Within ML-DFT-r2SCAN, a neutral vacant silicon site in orthorhombic Al2Ru3Si2 (Cmmm) (Si-rich) is found to have a formation energy of 0.8 eV.

A neutral vacant nitrogen site in cubic Ag16Ca6N (Im-3m) (N-rich) was studied in ML-DFT-r2SCAN, where its formation energy equals 1.8 eV.